# Estimates from a network trained on simulations for known or invented materials (not calculations)

BeZnSi₂P₄ (I4̄, #82), substitutional Cu impurity at the Zn site (Cu_Zn), at the defect's most favorable μ limit
functional: ML-r2SCAN with HSE06 band edges
remark: further charges may be stable
formation energy ΔEf with the Fermi level at the center of the bandgap: 0.3 eV

Bi2Mo3O12 (Pbcn)
functional: ML-r2SCAN meta-GGA
ε∞: 4.0